| compound | space group | functional | estimated spin-orbit-corrected direct band-gap energy [eV] |
|---|---|---|---|
| orthorhombic PuLiCsTe3 | Cmcm | ML-r2SCAN+rVV10 | 0.3 |